Calculated results with some random noise added

crystal & space group & case & functional & E_c − ε(0/1-) [eV] \\
\hline
monoclinic HfO2 & P21/c & Si on Hf's site next to Zr on Hf's site & approximate HSE06 & 1.21 \\